Machine-learning estimates for known or invented materials (not simulated directly)

We ran ML-DFT-r2SCAN on monoclinic LuSAg2O8 (No. 13) and found that its rigidity modulus is 33 GPa.

When monoclinic SrAs2 (No. 14) is calculated with ML-r2SCAN and r2SCAN+rVV10, the ε(0) is 17.

We ran ML-DFT-PBEsol on cubic CsF (No. 225) and found that its estimated VBM–CBM gap is 5.4 eV.

When orthorhombic Cu2Si2O5 (No. 41) is calculated with ML-r2SCAN+U+rVV10, the enthalpy of formation is -2.1 eV per atom.

We ran ML-DFT-r2SCAN on monoclinic Ac8Sb15O12F9 (No. 12) and found that its mean κ_lat at 300 K with no phonon–isotope scattering (r2SCAN phonon BTE) is 2.4 W/m·K.

We ran ML-DFT-r2SCAN on NiMgSi metallic glass (atomic ratio Ni:Mg:Si = 54:24:22) (remark: a learned potential made the glass; the modulus is about 15% above a fully relaxed glass's) and found that its Young's modulus (Y) is 107 GPa.

When Sc3Hf4TaN8 (R-3m) is calculated with ML-DFT-r2SCAN, the rigidity modulus is 182 GPa.

When the Zn3Nb/a-HfO2 interface is calculated with ML-DFT-r2SCAN (remark: a learned potential made the glass; this method failed a lab check), the eWF is 3.8 eV.

We ran ML-DFT-HSE06 on CsYP2Se7 (C2) and found that its optical permittivity ε_opt is 5.2.

We ran ML-r2SCAN+rVV10 on a-In–Ga–Sn–Zn–O (20.2 at.% In, 8.7 at.% Ga, 6.3 at.% Sn, 4.4 at.% Zn and 60.4 at.% O) (remark: a learned potential made the glass) and found that its density (d) is 6.4 g/cm3.

We ran ML-r2SCAN+rVV10 on a VTe2 contact to GaSe monolayer and found that its rigid work of separation is 0.3 J/m2.

We ran an ML model of the study of adsorption in HSE06 (starting from r2SCAN+rVV10's structures) on the (0001) surface of CaPt4Al4 (P63/mmc) and found that its CO adsorption energy (HSE06) is -1.0 eV.

When Y in Rh at 800 K is calculated with ML-DFT-r2SCAN, the Gibbs energy of GB segregation is -1.2 eV.

When the Hf–Bi exchange defect in trigonal HfBi2 (No. 164) (charge: 0) is calculated with ML-DFT-r2SCAN, the total energy change on exchanging the positions of two nearby atoms is 2.6 eV.

When amorphous Zr58Hf19Si13Sr10 oxide is calculated with ML-r2SCAN with HSE06's shift (remark: a learned potential made the glass; this method failed a lab check), the estimated Tauc-plot optical bandgap is 5.3 eV.

When an isolated Cu solute atom in Ag is calculated with ML-DFT-r2SCAN, the solution energy relative to the elemental solute is 0.4 eV.

We ran ML-r2SCAN+rVV10 on a-Hf–B–W–Al–O (15.4 at.% Hf, 7 at.% B, 5.7 at.% W, 5.4 at.% Al and 66.5 at.% O) (remark: a learned potential made the glass) and found that its Young's modulus (Y) is 90 GPa.

When Nb(110) (Im-3m)/AlP(100) (F-43m) is calculated with ML-r2SCAN+rVV10 (remark: this method failed a lab check), the ideal work of separation is 3.2 J/m2.

When Li(110) on top of VN(001) is calculated with ML-r2SCAN+rVV10 (remark: this method failed a lab check), the ideal work of separation is 1.7 J/m2.

We ran ML-DFT-r2SCAN on CaMgNi2In4 (Amm2) and found that its estimated VBM–CBM gap is 0.0 eV.

We ran ML-r2SCAN+rVV10 with HSE06 band edges on a Ga(010) contact to WSe2 monolayer (remark: this method failed a lab check) and found that its n-type Schottky barrier height is 0.8 eV.

When orthorhombic BaCaY4O8 (No. 63) is calculated with ML-DFT-r2SCAN, the estimated VBM–CBM gap is 3.7 eV.

We ran ML-DFT-r2SCAN on the (100) surface of GdB2O4(OH) (C2) (from the bulk band edges) and found that its ionisation energy is 6.8 eV.

We ran ML-DFT-r2SCAN on ScTiRh2 (P4/mmm) and found that its intrinsic resistivity at 300 K is 19 micro-ohm cm.